Rough figures, taken from calculations and perturbed at random.

[approximate r2SCAN] The migration barrier (along [0 1 0]) for Pd migration by the interstitial mechanism in YF3 (Pnma, orthorhombic, charge +2, unpaired electrons: 2) (remark: If the spin changes on the way, to 0 unpaired electrons, the barrier in HSE06 could be as low as 1.63 eV) is 1.6 eV.
In the approximate HSE06 description of diffusion of the F_O-Va_O complex in rhombohedral LiTaO3 (q = +3) (remark: The guest and the vacancy have formal charges of one sign, so they may repel, and be kept together only by the definition), the migration barrier (in all three dimensions) is about 1.37 eV.
If approximate HSE06 is used for diffusion of interstitial gold in rhombohedral LaAlO3 (q = -1), the resulting migration barrier (within the (1 -1 2) plane) is about 0.84 eV.
For diffusion of interstitial indium in hexagonal La2O3 (q = +3) (remark: The lowest form's or the saddle's largest moves, in the smaller cell and then in HSE06, add up to over 0.8 Å, so HSE06's value is less sure), the approximate r2SCAN migration barrier (within the (0 0 1) plane) is about 1.68 eV.
Estimated migration barrier (in all three dimensions) for diffusion of interstitial vanadium in rhombohedral YOF (q = +2, unpaired electrons: 3) (remark: r2SCAN's barrier changed by +0.32 eV from the smaller supercell to the larger, so it may not be converged in the cell's size; In r2SCAN the search met a form with two or more host atoms on other elements' sites, 3.3 eV under the path's top) (approximate r2SCAN): 4.3 eV.
Using approximate HSE06, we find that the migration barrier (in all three dimensions) for diffusion of interstitial tin in zinc-blende AlAs (q = +2) is about 0.7 eV.
Turning to Cl migration by the vacancy mechanism in HfSiO4 (I41/amd, zircon-type, on O's site, paired with a vacancy of O, charge +1) (remark: At the highest saddle the closed shell isn't the lowest electronic state), the approximate HSE06 migration barrier (in all three dimensions) amounts to 4.5 eV.
The short answer is that the approximate r2SCAN migration barrier (in all three dimensions) for diffusion of interstitial titanium in α-quartz GeO2 (q = +2) (remark: At the highest saddle the closed shell isn't the lowest electronic state) is 2.45 eV.
